Properties predicted by machine learning for known or invented materials (not simulated directly):

crystal	symmetry	theory	mean linear CTE at room temperature [×10⁻⁶ K⁻¹]
Al16Ag2Ge2B4Rh9	P-3	ML-r²SCAN	9